Machine-learning estimates, not calculations

formula, theory, remark, work of separation [J/m²]
orthorhombic Al4CO4(010)/rhombohedral CuCrO2(1-102), ML-r²SCAN+rVV10, -, 1.25
tetragonal MnIr(110)/rhombohedral GaF3(10-14), ML-r²SCAN+rVV10, this method failed a lab check: work of separation, 1.49
tetragonal Tb2O2Te(101)/cubic Si(110), ML-r²SCAN+rVV10, -, 1.19
I41/a BaMoO4(112) on Pbam Bi2Al4O9(001), ML-r²SCAN+rVV10, -, 0.5
orthorhombic Pd2B(101)/rhombohedral Al4C3(0001), ML-r²SCAN+rVV10, this method failed a lab check: work of separation, 1.61
tetragonal ZrAl3(001)/cubic YAg(110), ML-r²SCAN+rVV10, -, 2.46
cubic Ba3SnO(100)/cubic LaSe(100), ML-r²SCAN+rVV10, -, 0.99
cubic HfN(100)/cubic Ag2O(100), ML-r²SCAN+rVV10, this method failed a lab check: work of separation, 3.69
tetragonal AlInAs2(001) [zincblende (100)]/trigonal SrZn2As2(10-11), ML-r²SCAN+rVV10, -, 0.76
hexagonal Na3P(10-10)/cubic C(111), ML-r²SCAN+rVV10, -, 1.07
Li(110)/zabuyelite-type Li2CO3(001) interface, ML-r²SCAN+rVV10, this method failed a lab check: a work of adhesion's change between two substrates, 0.59
Ba(110)/Fe2P-type Pd2Si(0001) interface, ML-r²SCAN+rVV10, "this method has passed no lab check, and failed one on pairs that react", 2.02